Calculated results with some random noise added

formula  space group  system  theory  result
zinc-blende CdTe  F$\bar{4}$3m  pair made of a tellurium monovacancy and hydrogen at an interstitial site  approximate HSE06  transition level above valence band (+1/-1) 1.64 eV
4H-SiC  -  pair made of fluorine incorporated on the carbon sublattice and gallium incorporated on the silicon sublattice  approximate HSE06  binding energy (positive if they attract) (between neutral defects) 3.77 eV
InP  F-43m  Be migration by the interstitial mechanism, zinc-blende, charge +2  approximate r²SCAN  migration barrier (in all three dimensions) 1.33 eV
monoclinic HfO$_2$  -  pair made of strontium incorporated on the hafnium sublattice and tungsten incorporated on the hafnium sublattice  approximate HSE06  binding energy (positive if they attract) (Sr_Hf(-2) + W_Hf(0) → Sr_Hf–W_Hf(-2)) -0.04 eV